Estimated by a model fitted to DFT

crystal  functional  remark  ideal work of separation [J/m2]
tetragonal NbTe₄ (110)/cubic Cu₁₅Si₄ (110) junction  estimated r2SCAN+rVV10  -  1.36
F-43m CdTe(111)A on P63mc PbI2(0001)  estimated r2SCAN+rVV10  -  0.23
tetragonal TiAl (110)/tetragonal RbN₃ (001) junction  estimated r2SCAN+rVV10  this method failed a lab check: work of separation  1.41
cubic ScNi₂ (110)/cubic Co₂MnGa (110) junction  estimated r2SCAN+rVV10  -  4.09
monoclinic TaSb₂ (101̄)/monoclinic MgWO₄ (110) junction  estimated r2SCAN+rVV10  this method failed a lab check: work of separation  0.49
cubic YRh₂ (111)/trigonal V₆C₅ (0001) junction  estimated r2SCAN+rVV10  -  4.34
rhombohedral CdCN₂ (112̄0)/cubic CdF₂ (110) junction  estimated r2SCAN+rVV10  -  0.91
P4/nmm CaHI(001) on Pnma Sb2S3(101)  estimated r2SCAN+rVV10  -  0.17
P213 PtAl(100) on Im-3m Nb(100)  estimated r2SCAN+rVV10  -  4.17
hexagonal Dy (0001)/rhombohedral B₆P (011̄2) junction  estimated r2SCAN+rVV10  this method failed a lab check: work of separation  3.84
P63/mmc BaNiO3(10-10) on Cmc21 Mg2PN3(100)  estimated r2SCAN+rVV10  -  1.15
rhombohedral PtCoO₂ (011̄2)/trigonal Hf₂N₂S (0001) junction  estimated r2SCAN+rVV10  this method failed a lab check: work of separation  2.08
orthorhombic AuSn₄ (010)/cubic HfN (100) junction  estimated r2SCAN+rVV10  -  1.63
cubic Li₂O (111)/trigonal MgCl₂ (0001) junction  estimated r2SCAN+rVV10  -  0.23
C-terminated Ti₃AlC (001) (antiperovskite structure) covered by Ag (111)  estimated r2SCAN+rVV10  this method has passed no lab check, and failed one on pairs that react  2.06
Al-terminated Ta₂AlC (0001) (211 MAX structure) covered by CuPd (110)  estimated r2SCAN+rVV10  this method has passed no lab check, and failed one on pairs that react  4.18
cubic Cu₃Au (111)/hexagonal Nb₄AlC₃ (0001) junction  estimated r2SCAN+rVV10  -  3.89
cubic YMg (111)/monoclinic TaTe₂ (201̄) junction  estimated r2SCAN+rVV10  -  1.68
Ni(111) on Ti-ended Ti5Si3(0001) (Mn5Si3 structure)  estimated r2SCAN+rVV10  this method has passed no lab check, and failed one on pairs that react  3.79
cubic ThTe (100)/cubic Al (100) junction  estimated r2SCAN+rVV10  -  3.14
orthorhombic Ti₃B₄ (001)/cubic YPd₃ (110) junction  estimated r2SCAN+rVV10  -  3.68
P63/mmc Ta2AlC(0001) on R-3m RbHoS2(11-20)  estimated r2SCAN+rVV10  this method failed a lab check: work of separation  1.79
cubic LiBr (100)/cubic ZnTe (110) junction  estimated r2SCAN+rVV10  -  0.16
tetragonal Ba₂Nb₅O₉ (001)/cubic NiO (100) junction  estimated r2SCAN+rVV10  this method failed a lab check: work of separation  2.27
orthorhombic Cr₃C (010)/hexagonal CuS (0001) junction  estimated r2SCAN+rVV10  -  4.08
cubic Nb (110)/cubic SrPd₂ (100) junction  estimated r2SCAN+rVV10  -  3.19
cubic Rh (100)/cubic Cu (111) junction  estimated r2SCAN+rVV10  -  4.1
trigonal Co₂AlSi₂ (011̄1)/cubic Au (100) junction  estimated r2SCAN+rVV10  -  2.6
cubic PdSb₂ (111)/trigonal Ta₂N (0001) junction  estimated r2SCAN+rVV10  -  3.41
P63/mmc PtSn(10-10) on R-3m RbSmSe2(0001)  estimated r2SCAN+rVV10  this method failed a lab check: work of separation  0.38
tetragonal BaTe₃ (001)/cubic AlP (100) junction  estimated r2SCAN+rVV10  -  1.73
orthorhombic Mo₂C (111)/orthorhombic Ag₂BaSnS₄ (001) junction  estimated r2SCAN+rVV10  this method failed a lab check: work of separation  2.24